Machine-learning estimates, not calculations

ML-predicted HSE06 hybrid DFT run on HfO2 [Pca21], Re on Hf's site next to interstitial C finished: complex binding energy (positive if bound) for EF = Ev + Eg/2 = 0.82 eV
estimated HSE06 hybrid DFT run on 4H-SiC [P63mc], Al on C's site next to O on Si's site (remark: shallow levels aren't counted) finished: acceptor ionization energy (-/0) = 2.02 eV